README: all listed values are machine-learned estimates of what the stated method would give and should not be cited as calculations or measurements. Some random noise has been added.

The value we adopt for the ML-DFT-r2SCAN segregation energy (best interface site versus semiconductor bulk, negative values favour pile-up) of the TaB2/Si(100) heterointerface hosting Sn at a site normally held by Si (remark: an idealized interface) is 0.09 eV.
The interfacial dopant segregation energy obtained with ML-DFT-r2SCAN for an extra O atom between lattice sites at the interface that Si(110) forms with ZrSi2 (remark: an idealized interface) is 0.1 eV.
Q: What is the ML-DFT-r2SCAN bulk-to-interface transfer energy (dopant energy at the best interface site minus that in the semiconductor) for one Cl atom in an interstitial position placed at the Ni3Ge-on-Ge(110) interface (remark: an idealized interface)? A: -2.6 eV.
Q: What is the ML-DFT-r2SCAN interface segregation energy (lowest-energy interface site minus semiconductor bulk site) for the C-on-Si substitution at the interface of Y on Si(110) (remark: an idealized interface)? A: -0.53 eV.
For a system consisting of the P-on-Ge substitution at an interface site in the Pd (fcc)/Ge(100) stack (remark: an idealized interface), the ML-DFT-r2SCAN best-site segregation energy is -1.3 eV.
